{"formula": "Fe(110) on Sr-ended SrSnO3(010) (orthorhombic perovskite structure)", "xc": "ML-r²SCAN+rVV10 with HSE06 band edges", "electron barrier [eV]": 0.02}